ML-HSE06+SOC predicts that In0.5625Al0.125Ga0.3125As/Zn0.4375Cd0.0625Mg0.5S0.25Se0.5Te0.25 on GaP(110) (remark: this method failed a lab check) has a conduction band discontinuity ΔEc (positive if higher in Zn0.4375Cd0.0625Mg0.5S0.25Se0.5Te0.25) of 0.37 eV. ML-HSE06+SOC predicts that Al0.3125Ga0.6875As/Al0.125Ga0.875As (substrate: GaAs(001)) (remark: this method failed a lab check) has a conduction band discontinuity ΔEc (positive if higher in Al0.125Ga0.875As) of -0.17 eV. ML-HSE06+SOC gives Zn0.5625Cd0.4375Se/AlP on Zn0.25Cd0.75Se(001) (remark: this method failed a lab check) a conduction band discontinuity ΔEc (positive if higher in AlP) of 0.11 eV. ML-HSE06+SOC gives In0.1875Ga0.8125As/In0.0625Al0.9375As0.0625P0.1875Sb0.75 on GaSb(001) (remark: this method failed a lab check) a conduction band discontinuity ΔEc (positive if higher in In0.0625Al0.9375As0.0625P0.1875Sb0.75) of 1.03 eV. ML-HSE06+SOC gives Ge/AlAs0.8125P0.125Sb0.0625 on Ge(001) (remark: this method failed a lab check) a conduction band discontinuity ΔEc (positive if higher in AlAs0.8125P0.125Sb0.0625) of -0.09 eV. ML-HSE06+SOC gives InSb/CdS on Ge(110) (remark: this method failed a lab check) a conduction band discontinuity ΔEc (positive if higher in CdS) of 0.10 eV. ML-HSE06+SOC gives Hg0.5Zn0.5Se/In0.375Ga0.625P (substrate: GaAs(001)) (remark: this method failed a lab check) a conduction band discontinuity ΔEc (positive if higher in In0.375Ga0.625P) of 1.05 eV. ML-HSE06+SOC predicts that GaAs0.25P0.75/AlAs (substrate: GaAs(110)) (remark: this method failed a lab check) has a conduction band discontinuity ΔEc (positive if higher in AlAs) of -0.08 eV. ML-HSE06+SOC gives AlAs/In0.5Al0.5Sb (substrate: In0.125Ga0.875Sb(001)) (remark: this method failed a lab check) a conduction band discontinuity ΔEc (positive if higher in In0.5Al0.5Sb) of 0.64 eV. ML-HSE06+SOC gives In0.6875Al0.3125As0.1875P0.8125/Al0.625Ga0.375As0.75Sb0.25 (substrate: GaAs(001)) (remark: this method failed a lab check) a conduction band discontinuity ΔEc (positive if higher in Al0.625Ga0.375As0.75Sb0.25) of 0.07 eV. ML-HSE06+SOC gives In0.25Al0.75As0.6875P0.3125/In0.125Al0.75Ga0.125As (substrate: GaAs(110)) (remark: this method failed a lab check) a conduction band discontinuity ΔEc (positive if higher in In0.125Al0.75Ga0.125As) of 0.06 eV. ML-HSE06+SOC gives Si0.96875Ge0.03125/Ge0.9375Sn0.0625 (substrate: GaAs(110)) (remark: this method failed a lab check) a conduction band discontinuity ΔEc (positive if higher in Ge0.9375Sn0.0625) of 0.36 eV. ML-HSE06+SOC predicts that Si0.125Ge0.875/Ge0.875Si0.125 on Si(001) (remark: this method failed a lab check) has a conduction band discontinuity ΔEc (positive if higher in Ge0.875Si0.125) of 0.01 eV. ML-HSE06+SOC gives GaAs/Al0.125Ga0.875As0.4375Sb0.5625 (substrate: GaSb(001)) (remark: this method failed a lab check) a conduction band discontinuity ΔEc (positive if higher in Al0.125Ga0.875As0.4375Sb0.5625) of 0.43 eV. ML-HSE06+SOC gives Zn0.5625Cd0.4375Se/In0.1875Ga0.8125As on Zn0.625Cd0.375Se(001) (remark: this method failed a lab check) a conduction band discontinuity ΔEc (positive if higher in In0.1875Ga0.8125As) of -0.11 eV. ML-HSE06+SOC predicts that Zn0.4375Cd0.5625S0.25Te0.75/In0.4375Ga0.5625As0.125Sb0.875 (substrate: InP(001)) (remark: this method failed a lab check) has a conduction band discontinuity ΔEc (positive if higher in In0.4375Ga0.5625As0.125Sb0.875) of -0.06 eV.